Estimates, from a fitted model

# ML-estimated band gap [eV]; ML-estimated melting point [kelvins]; ML-estimated thermal conductivity κ [W/mK]
Rb2MgGe3Se8: 2.15 870 0.68
InGaCuO₄: 2.29 1700 6.4
BaZr₄(AsO₄)₆: 4.96 1600 3.2
Hf₂C₂F₃ [C2/c]: 2.03 1800 5.1
Ca2Sc0.4Al1.6O5: 6.40 2000 2.5
K₂Ga₃AgSe₆: 1.94 1000 0.71
Rb₀.₂₅Cs₀.₇₅Ag₅P₂Se₈: 1.83 880 0.22
Ge₀.₄Sn₀.₆S: 1.32 930 0.9
Li4P2Zn: 1.87 1300 3.5
ordered ZnS₀.₅Te₀.₅: 2.54 1500 5.2
ZrPbO₄: 2.91 1800 4.9
Ni0.85Zn0.15F2: 5.77 1400 5.2
La₀.₂Ga₀.₈P [F-43m]: 1.44 1500 4.8
Ge₀.₉₂Si₀.₀₈MgS₃: 3.00 1100 1.9
Rb₂PtHg₀.₈C₃.₂O₄: 2.76 870 1.6
FeB6Pd3O9F8: 2.33 970 5.1